Machine-learning estimates, not calculations

When a Li(111)/RbSmS2(10-14) stack is calculated with surrogate r²SCAN+rVV10 (remark: this method failed a lab check: work of separation), the ideal work of separation is 1 J m⁻².
We ran surrogate r²SCAN+rVV10 on an YB12(100)/cubic C(110) stack (remark: this method failed a lab check: work of separation) and found that its ideal work of separation is 5.4 J m⁻².